Machine-learning estimates (not calculations):

Q: What does ML-r²SCAN give for Cs4Sc2O5 (Cmmm)?
A: The atomisation energy per atom is 4.74 eV/atom.

Q: What does ML-r²SCAN give for Al2GaAu8 (C2/m)?
A: The atomisation energy per atom is 3.62 eV/atom.

Q: What does ML-r²SCAN give for CuScSr2As4Se (P4mm)?
A: The atomisation energy per atom is 3.95 eV/atom.

Q: What does ML-r²SCAN+rVV10 give for Ti5ZrN4 (C2/m)?
A: The atomisation energy per atom is 6.65 eV/atom.

Q: What does ML-r²SCAN give for In8Ag2SbAs6S3 (C2)?
A: The atomisation energy per atom is 3.03 eV/atom.

Q: What does ML-r²SCAN give for Ti6Hg3N8 (P-3m1)?
A: The atomisation energy per atom is 5.34 eV/atom.

Task: estimate the ML-r²SCAN result for O3LaZn4 (P4/mmm).
Answer: atomisation energy per atom 3.83 eV/atom

Task: estimate the ML-r²SCAN+rVV10 result for GaRhPt2 (P2/c).
Answer: atomisation energy per atom 5.61 eV/atom

Task: estimate the ML-r²SCAN+rVV10 result for AlCuK4Se4 (I222).
Answer: atomisation energy per atom 3.44 eV/atom

Q: What does ML-r²SCAN give for Pd2IrGaZn2Y2 (I-4m2)?
A: The atomisation energy per atom is 4.36 eV/atom.

Q: What does ML-r²SCAN+rVV10 give for Sb2Se2BrCl (P3m1)?
A: The atomisation energy per atom is 2.87 eV/atom.

Q: What does ML-r²SCAN give for Si9Ag10Pt2 (C2/m)?
A: The atomisation energy per atom is 3.87 eV/atom.